A fitted model's guesses for possibly hypothetical materials:

CaCu4As3 (P4/mmm) by ML-r²SCAN => bare plasma frequency ω_pl 4.1 eV
HfNiAu4 (#12) by ML-r²SCAN => bare plasma frequency ω_pl 4.3 eV
RhAg2Zr (#216) by ML-r²SCAN => bare plasma frequency ω_pl 5.0 eV
Sc8P3Te3Se (R-3m) by ML-r²SCAN+rVV10, from the Fermi surface => mean plasma frequency 2.4 eV
Ti12Fe2CoRh (#69) by ML-r²SCAN => bare plasma frequency ω_pl 2.7 eV
Sc4Rh2PtAu (R-3m) by ML-r²SCAN => bare plasma frequency ω_pl 5.5 eV
Y2AgSi2 (#127) by ML-r²SCAN => bare plasma frequency ω_pl 3.3 eV
Ba2Y3NiPtRh9 (#129) by ML-r²SCAN => bare plasma frequency ω_pl 3.3 eV